ML-r2SCAN with HSE06 band edges predicts that a missing Mo atom in rhombohedral aluminum molybdenum oxide AlMo3O6 [#148] (remark: further charges may be stable) has a (0/+1) donor level above the valence band of 0.74 eV. ML-r2SCAN with HSE06 band edges predicts that a Bi substitutional on Pb in orthorhombic lead titanium oxide Pb3TiO8 [#24] (remark: further charges may be stable) has a (0/+1) donor level above the valence band of 1.39 eV. ML-DD-RSH-CAM gives an O substitutional on P in cubic gallium phosphide GaP [#216] (remark: further charges may be stable) a (0/+1) donor level above the valence band of 1.31 eV. ML-DD-RSH-CAM gives F vacancy in AlHfF7 [P21/c] (remark: further charges may be stable) a (0/+1) donor level above the valence band of 8.97 eV. ML-hybrid DFT (HSE06) gives a F substitutional on O in tetragonal barium tungsten oxide BaWO4 [#88] (remark: further charges may be stable) a (0/+1) donor level above the valence band of 4.34 eV. ML-hybrid DFT (HSE06) predicts that O on P's site in SrGe2P2 [P42mc] (remark: further charges may be stable) has a (0/+1) donor level above the valence band of 0.77 eV. ML-r2SCAN with HSE06 band edges predicts that a Cr substitutional on Nb in cubic strontium iridium niobium oxide Sr2IrNbO6 [#225] (remark: further charges may be stable) has a (0/+1) donor level above the valence band of 0.56 eV. ML-r2SCAN+rVV10 with HSE06 band edges gives interstitial S in Mg3CoS4 [P-43m] (remark: further charges may be stable) a (0/+1) donor level above the valence band of 0.54 eV. ML-hybrid DFT (HSE06) predicts that a Br self-interstitial in orthorhombic Br8Cl4K4Mg3Na2 [#60] (remark: further charges may be stable) has a (0/+1) donor level above the valence band of 1.74 eV. ML-r2SCAN with HSE06 band edges gives a F substitutional on S in tetragonal AgBS2 [#122] (remark: further charges may be stable) a (0/+1) donor level above the valence band of 2.11 eV. ML-hybrid DFT (HSE06) gives N on O's site in YScO3 [P63cm] (remark: further charges may be stable) a (0/+1) donor level above the valence band of 1.68 eV. ML-r2SCAN with HSE06 band edges gives a N substitutional on O in tetragonal O2Si [#122] (remark: further charges may be stable) a (0/+1) donor level above the valence band of 1.21 eV.